Output of a DFT surrogate for real and hypothetical materials (not calculations):

InGeSe in R-3m, O on Se's site, in the growth that favours it most | ML-r2SCAN+rVV10 with HSE06 band edges (remark: further charges may be stable) | formation energy with Fermi level in mid gap: 0.85 eV
I4/mmm MoSi2(001) covered by P4/mmm TiAlN2(001) [rock salt (100)] | ML-r2SCAN+rVV10 (remark: this method failed a lab check) | work of separation: 2.70 J/m²
Pnnm CaCl2(110) on P21/m ZrS3(001) | ML-r2SCAN+rVV10 with HSE06 band edges | valence offset (film less substrate): -2.04 eV
SrCa2Al in P4/mmm, tetragonal | ML-r²SCAN | shear modulus: 14.7 GPa
Ag3Sc3PuS8 in R-3m, rhombohedral | ML-r²SCAN | bulk modulus: 61 GPa
Sn(100)/MgF2(110) (rutile type) stack | ML-r2SCAN+rVV10 (remark: this method failed a lab check) | work of separation: 0.37 J/m²
AgTi2BSe2 in C2/m | ML-r²SCAN | shear modulus: 35.1 GPa
Zn(0001)/MgWO4(−111) (wolframite type) stack | ML-r2SCAN+rVV10 with HSE06 band edges | electron barrier: 0.47 eV
Ti2CCl2 in P-3m1 | ML-GGA-PBEsol | estimated band gap: 0.00 eV
Ge16Te3As8S in R-3m, rhombohedral, (0001) face | ML-r2SCAN+rVV10 | surface energy: 0.18 J/m²
K2Cu3(AsF6)F6 in R-3m, rhombohedral | ML-HSE | estimated band gap: 0.00 eV
SiTeO in P3m1, trigonal | ML-r2SCAN+rVV10 | shear modulus: 18.8 GPa